Machine-learning estimates, not calculations

formula & theory & remark & work of separation per unit area [J/m²] \\
\hline
Cmcm TiSi2(010) on Pnma Ca2Sn(100) & ML-r²SCAN+rVV10 & this method failed a lab check: work of separation & 1.43 \\
P-6m2 WC(11-20) on Fm-3m La(110) & ML-r²SCAN+rVV10 & - & 3.71 \\
fcc copper(111) on pyrite-type palladium diantimonide (110) & ML-r²SCAN+rVV10 & - & 2.18 \\
Ia-3 La2O3(110) on Pnma NdScO3(100) & ML-r²SCAN+rVV10 & - & 1.55 \\
t-ZrO2(101) on tetragonal lutetium orthovanadate (100) & ML-r²SCAN+rVV10 & - & 1.37 \\
hexagonal titanium monoselenide (10-10) on cubic ruthenium aluminide (110) & ML-r²SCAN+rVV10 & - & 2.53 \\
tetragonal yttrium disilicide (001) on hexagonal nickel antimonide (0001) & ML-r²SCAN+rVV10 & - & 3.25 \\
cubic praseodymium nitride (100) on cubic barium fluoride (111) & ML-r²SCAN+rVV10 & - & 0.56 \\